According to ML-r2SCAN on a learned potential's paths, sulfur diffusing interstitially in Rh3Sn2S2 [R-3m] (path: the easiest) has an activation barrier for hopping of 0.7 eV.

According to ML-r2SCAN on a learned potential's paths, vacancy-mediated selenium self-diffusion in SnTa3Se6 [P6_3/mcm] (path: the easiest) has an activation barrier for hopping of 1.8 eV.

According to ML-r2SCAN on a learned potential's paths, Ni migration by the vacancy mechanism in NiBiO3 [P21/c] (charge: 2, path: the easiest) has an activation barrier for hopping of 2.1 eV.

According to ML-r2SCAN on a learned potential's paths, yttrium diffusing interstitially in Y6Al2Ga [Pnma] (path: the easiest) has an activation barrier for hopping of 0.5 eV.

According to ML-HSE06 on a learned potential's paths, vacancy-mediated selenium self-diffusion in ZnSe [P6_3mc] (ion charge: -2, path: the easiest) has an activation barrier for hopping of 1.6 eV.

According to ML-r2SCAN on a learned potential's paths, vacancy-mediated manganese self-diffusion in Mn5Ga2N3 [P4_2/mnm] (path: the easiest) has an activation barrier for hopping of 1.3 eV.

According to ML-r2SCAN on a learned potential's paths, vacancy-mediated rhodium self-diffusion in RhTi [Fd-3m] (path: the easiest) has an activation barrier for hopping of 1.1 eV.

According to ML-r2SCAN on a learned potential's paths, K migration by the vacancy mechanism in KHg2GaSe4 [I-42m] (charge: 1, path: the easiest) has an activation barrier for hopping of 1.0 eV.

At the ML-r2SCAN on a learned potential's paths level, vacancy-mediated oxygen self-diffusion in LiTaO3 [P4mm] (ion charge: 2, path: the easiest) shows an activation barrier for hopping of 0.7 eV.

At the ML-HSE06 on a learned potential's paths level, vacancy-mediated radium self-diffusion in RaAs2O6 [Pbam] (ion charge: 2, path: the easiest) shows an activation barrier for hopping of 1.7 eV.

According to ML-r2SCAN+rVV10 on a learned potential's paths, vacancy-mediated selenium self-diffusion in Bi2Se3 [R-3m] (ion charge: -2, path: the easiest) has an activation barrier for hopping of 1.1 eV.

At the ML-r2SCAN on a learned potential's paths level, vacancy-mediated platinum self-diffusion in LaPt2B [P6_222] (path: the easiest) shows an activation barrier for hopping of 1.3 eV.

At the ML-r2SCAN on a learned potential's paths level, palladium diffusing interstitially in MnPd3 [Pm-3m] (path: the easiest) shows an activation barrier for hopping of 0.3 eV.

According to ML-HSE06 on a learned potential's paths, vacancy-mediated lithium self-diffusion in Li2PbO3 [C2/c] (ion charge: 2, path: the easiest) has an activation barrier for hopping of 0.4 eV.

At the ML-r2SCAN on a learned potential's paths level, Co migration by the interstitial mechanism in Be3CoNiSbAs3 [P-4m2] (path: the easiest) shows an activation barrier for hopping of 0.9 eV.

According to ML-r2SCAN+rVV10 on a learned potential's paths, S migration by the interstitial mechanism in Sr3Ge7S11 [P21/c] (path: the easiest) has an activation barrier for hopping of 0.7 eV.